# Properties predicted by machine learning for possibly hypothetical materials (not first-principles results)

According to ML-r²SCAN, Sr4Pd2Al3 (C2/m) has an imaginary dielectric function ε2 (interband only) at 1 eV of 32.

At the ML-r²SCAN level, ZrCuGeSi (P4/nmm, no. 129) shows an αs (opaque sample) of 45 %.

According to ML-r²SCAN, Sr2NiAl3Ge4 (P-4m2) has a Young's modulus of 82 GPa.

According to ML-r²SCAN+rVV10 shifted to the HSE06 gap, C28F32B2N8O2Se4U (P-1, no. 2) has a zero-frequency electronic birefringence Δn(0) of 0.6.